Rough figures, taken from calculations and perturbed at random

4H-silicon carbide, Vac$_{Si}$-C$_{Si}$ / approximate hybrid DFT (HSE06) (remark: C_Si–v_Si can rearrange into a lower defect; v_Si can rearrange into a lower defect) / binding energy (positive if they attract) (C_Si(0) + v_Si(-1) → C_Si–v_Si(-1)) 0.43 eV